Estimated by a model fitted to DFT

| Formula | Symmetry | System | Theory | Remark | Result |
|---|---|---|---|---|---|
| O2 Zr1 | P42/nmc | interstitial Mn diffusion, tetragonal, q = +4 | ML-predicted HSE | - | migration barrier 2.49 eV |
| Ga2O3 | C2/m | Sb migration by the vacancy mechanism, β-phase, on Ga's site, paired with a vacancy of Ga, charge -1 | surrogate r²SCAN | - | migration barrier 2.97 eV |
| zinc blende InP | - | pair made of S replacing P and the vanadium interstitial | ML-estimated HSE | shallow levels aren't counted | (+1/0) defect level above the top of the valence band 1.21 eV |
| Al2 O3 | C2/m | interstitial Co diffusion, θ-phase, q = +3 | surrogate HSE | - | migration barrier 0.87 eV |